Surrogate-model predictions

monoclinic ZrO2 (space group P21/c), Zn on Zr's site next to a vacancy of Zr; ML-estimated HSE06 hybrid DFT (remark: shallow levels aren't counted); (4-/6-) CTL above the VBM 2.55 eV
Si2N2O (space group Cmc21), C migration by the vacancy mechanism, orthorhombic, on N's site, paired with a vacancy of N, charge +2; ML-predicted r2SCAN meta-GGA; migration barrier 3.67 eV
bixbyite diindium trioxide, complex of Sn at the In position and C at the In position; ML-HSE06 hybrid DFT; association energy (isolated defects minus complex) for (C_In–Sn_In)^• formed from C_In^• + Sn_In^• + e⁻ 0.16 eV
c-boron nitride, complex of Ge at the B position and Fe at the B position; estimated HSE06 hybrid DFT (remark: shallow levels aren't counted); (0/-) CTL above the VBM 5.64 eV
tetragonal tin(IV) oxide (SnO2) (space group P42/mnm), As_i migration, rutile, q = +1; estimated r2SCAN meta-GGA; migration barrier 0.76 eV
monoclinic gallium sesquioxide, complex of interstitial Ga and Ti at the Ga position; ML-estimated HSE06 hybrid DFT (remark: shallow levels aren't counted); (4+/3+) CTL above the VBM 2.2 eV
zinc-blende ZnSe (space group F-43m), interstitial O next to interstitial O; ML-estimated HSE06 hybrid DFT; association energy (isolated defects minus complex) for (O_i–O_i)^• formed from O_i^× + O_i^• 0.47 eV
cubic yttrium sesquioxide, complex of a K interstitial defect and P at the O position; estimated HSE06 hybrid DFT (remark: shallow levels aren't counted); (2+/+) CTL above the VBM 2.39 eV
β-trisilicon tetranitride, complex of a H interstitial defect and Ga at the Si position; ML-estimated HSE06 hybrid DFT; association energy (isolated defects minus complex) for neutral pair from neutral constituents 4.39 eV
tetragonal zirconium(IV) silicate (ZrSiO4) (space group I41/amd), complex of La at the Zr position and Fe at the Si position; ML-estimated HSE06 hybrid DFT; association energy (isolated defects minus complex) for neutral pair from neutral constituents 1.2 eV
SiO2 (space group P3221), Br migration by the interstitial mechanism, α-quartz, charge +3; surrogate r2SCAN meta-GGA; migration barrier 0.67 eV
monoclinic hafnium(IV) oxide, complex of Mg at the Hf position and Lu at the Hf position; estimated HSE06 hybrid DFT (remark: shallow levels aren't counted); (-/3-) CTL below the CBM 4.01 eV